Throughout this document, values are a machine-learned model's estimates of what the named functional would produce, not calculations or measurements. Some random noise has been added.

Next is tetragonal SrTiO3 with the Ru_i defect sitting right next to interstitial Co (remark: all defects neutral), where ML-HSE06 puts the pair binding energy at 0.9 eV.
In ML-HSE06, the pairwise binding energy associated with an adsorbed Fe atom trapped at a vacant Mo site in monolayer MoS2 (remark: all defects neutral) is 5.53 eV.
Q: What is the ML-HSE06 pair dissociation energy (energy needed to split the neutral pair into isolated neutral defects) for the centre in crystalline InGaZnO4, with Ga and Zn ordered in rows resulting from the capture of an interstitial Ti atom by a vacant O site? A: about 1.4 eV.
The entry for an interstitial Li atom with Cl at a site normally held by O as its nearest neighbour in β-Ga2O3 records the ML-HSE06 pair binding energy (energy of the isolated neutral defects minus that of the neutral pair) as about -1.0 eV.
The pair binding strength (energy by which the neutral pair lies below its separate neutral constituents) that ML-HSE06 assigns to the Fe-on-C substitution immediately neighbouring Ca at a site normally held by C in diamond is about 2.83 eV.
With the ML-HSE06 functional, the pair binding strength (energy by which the neutral pair lies below its separate neutral constituents) for Sn occupying one Hf site paired with the S_O substitutional defect at nearest-neighbour distance in polar orthorhombic HfO2 works out to 0.8 eV.
The entry for a pair of adjacent defects in monolayer MoS2 comprising an empty Mo lattice site and the Y-on-Mo substitution records the ML-HSE06 neutral complex binding energy as 0.8 eV.
Modelling zinc-blende ZnS with B substituting for Zn sitting right next to the Co interstitial with ML-HSE06, one finds that the defect-pair binding energy (all species neutral, positive for attraction) is 1.7 eV.
The ML-HSE06 prediction for the pair dissociation energy (energy needed to split the neutral pair into isolated neutral defects) of Pd at an interstitial site with the Cd_Hf substitutional defect as its nearest neighbour in HfO2 (P21/c) is 5.2 eV.
Based on ML-HSE06, the pairing energy (isolated neutral defects minus neutral pair, positive if bound) for the first-neighbour pair formed by a single O atom replacing Se and one Na atom in an interstitial position in bulk 2H-WSe2 is estimated at 1.2 eV.
According to ML-HSE06, the pairwise binding energy for SrTiO3 containing one Ni atom in place of a host Ti atom and Al at an interstitial site as nearest neighbours (remark: all defects neutral) equals about 6.8 eV.
Within the ML-HSE06 approximation, the pair dissociation energy (energy needed to split the neutral pair into isolated neutral defects) for the first-neighbour pair formed by one W atom in place of a host Al atom and the N interstitial in AlN takes the value 2.25 eV.
In ML-HSE06, the defect-pair binding energy (all species neutral, positive for attraction) associated with LaAlO3 (R-3c) with C at a site normally held by O sitting right next to a vacant Al site is 2.99 eV.
